All values below are estimates from a machine-learned model of what the named method would give, not calculations or measurements. Some random noise has been added.

The ML-estimated HSE06 value of the association energy for neutral defects (positive if bound) for a Ba-vacancy complex in diamond-cubic germanium is 2.8 eV.
Based on ML-estimated HSE06, the E_bind for neutral defects (isolated defects minus complex) for the Ti-Au pair (Ti_{Ge}–Au_{Ge}) in germanium is estimated at 0.84 eV.
Based on ML-estimated HSE06, the binding energy of the complex for neutral pair from neutral constituents (> 0 is attractive) for the C-Mo pair (C_i–Mo_i) in Si is estimated at about 1.3 eV.
As for a pair made of a substitutional hafnium impurity and a substitutional tin impurity in Si (elemental silicon), the binding energy for neutral pair from neutral constituents (> 0 is attractive) with ML-estimated HSE06 comes out at 0.77 eV.
For diamond cubic Si (Fd-3m) containing the N_i defect attached to a cluster of one Te substituted next to a vacancy (remark: all defects neutral), the ML-estimated HSE06 binding energy of the added interstitial is 4.2 eV.
Estimated interstitial binding energy (relative to the existing neutral cluster and a distant neutral interstitial, positive if bound) for an interstitial sodium atom held at a vacancy decorated with three Al on adjacent substitutional sites in diamond cubic Si (ML-estimated HSE06): 1.7 eV.
The ML-estimated HSE06 data give the complex binding energy (positive = bound) for neutral defects for the complex formed by a chromium substitutional on germanium and a manganese substitutional on germanium ($\mathrm{Cr_{Ge}}$–$\mathrm{Mn_{Ge}}$) in zincblende GeSi (F-43m, ordered mixed crystal) as 0.60 eV.
This section concerns the niobium-tantalum pair (Nbᵢ–Taᵢ) in Si-I, whose pair binding energy (neutral defects, positive = bound) in ML-estimated HSE06 is 0.9 eV.
With the ML-estimated HSE06 functional, the binding energy (positive if they attract) (between neutral defects) for a complex of C at the Si position and Cd at the Si position in zinc-blende SiGe (atomically ordered alloy) works out to 0.6 eV.
When the (Fe_Ge–Niᵢ) defect complex in Ge is treated with ML-estimated HSE06, the Eb (energy cost of separating the pair) for neutral pair from neutral constituents is 2.0 eV.
The binding energy (positive if they attract) (between neutral defects) that ML-estimated HSE06 assigns to Ca on Si's site next to interstitial Ru in diamond cubic Si (Fd-3m) is 2.8 eV.
[ML-estimated HSE06] The pair binding energy for neutral pair from neutral constituents (energy released on pairing) for the Bi(Ge)–Mn(i) complex in zinc-blende Si0.5Ge0.5 (ordered mixed crystal) is about 0.1 eV.
The ML-estimated HSE06 data give the binding energy of the complex for neutral defects (positive if bound) for the Au_Si–Hf_Si complex in Si as about 0.99 eV.
